Machine-learning estimates, not calculations

## Hf0.5Zr0.5O2 in hafnia's polar orthorhombic form, with Hf and Zr in alternate (001) planes, Ge at a site normally held by Zr immediately neighbouring Be substituting for Hf
ML-HSE06 results
fixed-charge binding energy for Be_Hf(0) + Ge_Zr(0) → Be_Hf–Ge_Zr(0): 0.77 eV

## monoclinic Ga2O3, Nb_Ga-S_O complex
ML-estimated HSE06 results
binding energy evaluated at the host's own trapped hole's level: -1.99 eV